Approximate values from a learned model.

When the AlRhRu6(10-10) surface in P63/mmc, #194 is calculated with ML-DFT (r2SCAN), the γ_surf is 2.46 J m-2.